Machine-learning estimates for possibly hypothetical materials

ZnF$_{2}$ (110) (rutile type)/La (111) interface; ML-r²SCAN+rVV10 with HSE06 band edges; n-type barrier height: 0.65 eV
SrSnO$_{3}$ (001) (orthorhombic perovskite type)/Ir (111) interface; ML-r²SCAN+rVV10 with HSE06 band edges; n-type barrier height: 0.73 eV